crystal	symmetry	system	theory	remark	result
AsLi3Ni2O6	No. 12	-	ML-r²SCAN+U	without LO-TO splitting	highest Γ-point phonon frequency 652 cm⁻¹
B2GeMoTa4	No. 140	-	ML-DFT (r2SCAN)	-	intraband plasma frequency 3.28 eV
BiH2CP2O6	No. 12	-	ML-DFT (r2SCAN)	-	mh* 2.30 m_e
Ge2O6VZn	No. 14	-	ML-r²SCAN+U	without LO-TO splitting	highest Γ-point phonon frequency 829 cm⁻¹
CuHfS3Tl	No. 2	-	ML-r²SCAN+rVV10	-	bulk elastic modulus 45.8 GPa
GdBi2O4F	P4/mmm	-	ML-r²SCAN and PBEsol	-	high-frequency relative permittivity 5.75
BeO(10-10) on a hexagonal CdSe(10-10) substrate	-	-	ML-r²SCAN+rVV10 with HSE06 band edges	-	Ev(BeO) - Ev(CdSe) -2.72 eV
AgInSe3Zn	No. 8	Ag_{Zn} center	ML-r²SCAN with HSE06 band edges	further charges may be stable	acceptor ionization energy (0/-) 0.14 eV
YMg(111) deposited on FePt(101)	-	-	ML-r²SCAN+rVV10	this method failed a lab check	ideal work of separation 3.22 J/m²
AgTiO(AsO4)	C2/c	Ti on As's site	ML-hybrid DFT (HSE06)	further charges may be stable	acceptor ionization energy (0/-) 0.66 eV
HfK2Se3	No. 63	-	ML-r²SCAN+rVV10	-	mh* 0.61 m_e
Al0.8125Ga0.1875As0.8125P0.1875/GaSb0.6875As0.3125 heterostructure (substrate: GaAs(110))	-	-	ML-HSE06 with spin–orbit coupling	this method failed a lab check	Ec(GaAs0.3125Sb0.6875) - Ec(Al0.8125Ga0.1875As0.8125P0.1875) -0.08 eV
Ag	-	Sr at infinite dilution	ML-DFT (r2SCAN)	-	enthalpy of dissolution of the solute from its elemental form 0.23 eV
CaCu5	P6/mmm	(10-13) surface	ML-DFT (r2SCAN)	-	workfunction 3.70 eV
LaO9Ta3	No. 5	-	ML-DFT (r2SCAN)	-	static εr 75
Ge0.78125Si0.21875/In0.125Al0.25Ga0.625As heterostructure (substrate: Ge(110))	-	-	ML-HSE06 with spin–orbit coupling	this method failed a lab check	Ev(Si0.21875Ge0.78125) - Ev(In0.125Al0.25Ga0.625As) 0.52 eV
BaNi2As2	I4/mmm	(001) surface	ML-DFT (r2SCAN)	-	E_ads(F) from r2SCAN -2.31 eV
Cr5KS8	No. 11	-	ML-r²SCAN and HSE06	-	high-frequency relative permittivity 7.57
K3Sc3Cr4Ga2O21	P-1	Cr on Ga's site	ML-hybrid DFT (HSE06)	further charges may be stable	(+/0) donor level above the valence band 1.93 eV
CaGeO5Si	No. 15	-	ML-DFT (r2SCAN)	-	static εr 11.6
NaBr(100) deposited on rhombohedral Al2O3(0001)	-	-	ML-r²SCAN+rVV10	this method failed a lab check	ideal work of separation 0.89 J/m²
C3OsTh3(130)	No. 63	-	ML-RPBE	-	E_ads(C) from RPBE 1.44 eV
MgO6Pd2Zn	No. 146	-	ML-r²SCANh	-	static εr 13.0
GeIn2Te4	No. 164	Au_{In} center	ML-r²SCAN with HSE06 band edges	further charges may be stable	acceptor ionization energy (0/-) 0.12 eV
As(01-12) contact to 1L GeSe	-	-	ML-r²SCAN+rVV10 with HSE06 band edges	this method failed a lab check	Ec − EF at the interface 1.17 eV
SbSe6Y3	No. 36	-	ML-hybrid DFT (HSE06)	-	estimated electronic band gap 1.41 eV
InAs/In0.125Al0.6875Ga0.1875Sb heterostructure (substrate: AlAs0.4375Sb0.5625(001))	-	-	ML-HSE06 with spin–orbit coupling	this method failed a lab check	Ec(In0.125Al0.6875Ga0.1875Sb) - Ec(InAs) 1.14 eV
Ga4HgSb4Te	No. 160	Si_{Hg} center	ML-DD-RSH-CAM	further charges may be stable	acceptor ionization energy (0/-) 0.89 eV
CdSeO4·H2O	No. 14	-	ML-DFT (r2SCAN)	-	average electron effective mass 0.45 m_e
CuNiTe2	No. 36	-	ML-DFT (r2SCAN)	-	intraband plasma frequency 3.30 eV
amorphous Si96Ta4 oxynitride with 43% N	-	-	ML-r²SCAN+rVV10	a learned potential made the glass	modulus of elasticity 145 GPa
AgCs3P2Rb2	No. 194	-	ML-r²SCAN+rVV10	-	average electron effective mass 0.31 m_e